Machine-learning estimates, not calculations

formula	symmetry	system	method	result
Si2N2O	Cmc21	interstitially diffusing S with charge +2, orthorhombic	ML-r2SCAN	rate-limiting migration barrier 1.04 eV
wurtzite GaN	-	La on the Ga sublattice with substitutional As on the Ga site as its nearest neighbour	surrogate HSE06	pair binding energy at total charge 0 0.47 eV
Y2O3	-	Cl_O–V_O pair with charge +3, bixbyite	surrogate HSE06	energy barrier for diffusion (excluding formation) 1.67 eV
hexagonal SiC	No. 186	vanadium interstitial migration, 4H, charge state +2	ML-hybrid DFT (HSE06)	migration barrier 3.18 eV
rock-salt MgO	-	Ba on Mg's site next to Li on Mg's site	ML-estimated HSE06	equilibrium binding energy at the conduction band's bottom 0.31 eV
α-Al2O3	-	Cl_O substitution paired with Ge substituting for Al	ML-estimated HSE06	binding energy for E_F pinned at the conduction band's bottom 1.54 eV
α-quartz SiO2	P3221	As on Si's site next to interstitial Na	ML-HSE06	binding energy (positive if they attract) (Fermi level at the valence band's top) -1.27 eV
baddeleyite-type HfO2	-	nearest-neighbor pair of a vacant hafnium site and selenium at an oxygen site	ML-HSE06	neutral complex dissociation energy 5.86 eV
zincite (ZnO)	-	Nb occupying one Zn site adjacent to one Mg atom in place of a host Zn atom	ML-predicted HSE06	energy gain upon Mg_Zn(0) + Nb_Zn(+1) → Mg_Zn–Nb_Zn(+1) 0.01 eV
Hf0.5Zr0.5O2 in hafnia's polar orthorhombic form, with Hf and Zr in alternate (001) planes	-	Na_Hf-Re_Hf pair	ML-predicted HSE06	binding energy with pair and constituents neutral 6.43 eV
sphalerite ZnSe	-	La at a Zn site paired with a H interstitial	ML-HSE06	binding energy of the +2 complex -0.17 eV
rhombohedral LaAlO3	R-3c	Ta_Al-Zn_Al complex	surrogate HSE06	energy released by the reaction Ta_Al(+1) + Zn_Al(-1) → Ta_Al–Zn_Al(0) 0.32 eV